Estimates, from a fitted model

For each compound: ML-estimated formation enthalpy [eV/atom]; ML-estimated bulk modulus [GPa]; ML-estimated room-temperature thermal conductivity [W/(m K)]; ML-estimated Debye temperature Θ_D [K]; ML-estimated volume per atom [Å³]
V27Cu4Pd3 = -0.07, 180, 9.2, 430, 13.71
TbCu4In = -0.31, 110, 2.30, 310, 15.49
GdLaO$_{3}$ = -3.78, 130, 2.12, 380, 15.52
Co$_{2}$GePt = -0.26, 220, 14.8, 290, 12.66
Ag$_{3}$Cu$_{2}$InSc$_{2}$ = -0.30, 100, 40.3, 260, 17.14
Cl$_{6}$H$_{8}$N$_{2}$Pd = -0.63, 15, 1.58, 240, 14.20
CrO$_{8}$Zn$_{5}$ = -1.76, 110, 3.30, 380, 12.29
C$_{2}$CaTa = -0.44, 170, 18.9, 480, 13.51
BaClLuO$_{2}$ = -3.44, 80, 2.81, 290, 19.12
Sn4S9 = -0.51, 29, 3.68, 230, 22.8
cubic Ni$_{2}$HoSb (Fm$\bar{3}$m) = -0.70, 120, 14.5, 280, 16.69
KV3O8 = -2.41, 53, 2.21, 380, 13.60
Bi$_{2}$H$_{18}$O$_{24}$Se$_{3}$Zn$_{3}$ = -1.09, 40, 0.94, 310, 10.55
PrCu2O4 = -1.87, 150, 3.06, 410, 11.76
S$_{3}$Te$_{2}$ = -0.01, 16, 1.60, 170, 27.0
HfRh$_{2}$ = -0.74, 220, 11.4, 300, 15.79
Rb2MoF6 = -2.92, 23, 1.76, 230, 17.27
KNa3Se2 = -1.26, 24, 2.63, 260, 27.4
O$_{3}$Rb$_{2}$Sr = -1.78, 41, 1.15, 230, 20.9
Al$_{2}$Ni$_{3}$O$_{6}$ = -2.26, 210, 10.9, 660, 9.40
Rb3AlH6 = -0.31, 17, 1.57, 260, 18.32
Co3.3Cr9.7 = 0.04, 210, 9.3, 530, 11.75
Sc$_{2}$Zn$_{11}$ = -0.30, 90, 47.5, 390, 15.98
CMg$_{2}$ = -0.06, 100, 20.3, 800, 13.51